Neural-network predictions

We ran ML-r2SCAN with HSE06's shift on amorphous Al58Hf42 oxynitride with 20% N (remark: a learned potential made the glass; this method failed a lab check) and found that its estimated Tauc gap is 4.39 eV. When amorphous P70Hf30 oxide is calculated with ML-r2SCAN with HSE06's shift (remark: a learned potential made the glass; this method failed a lab check), the estimated Tauc gap is 6.59 eV. When amorphous Sn0.65Mg0.18Si0.17O1.82 is calculated with ML-r2SCAN with HSE06's shift (remark: a learned potential made the glass; this method failed a lab check), the estimated Tauc gap is 2.89 eV. We ran ML-r2SCAN with HSE06's shift on amorphous Hf0.62Zr0.19Pb0.19O1.81 (remark: a learned potential made the glass; this method failed a lab check) and found that its estimated Tauc gap is 4.11 eV.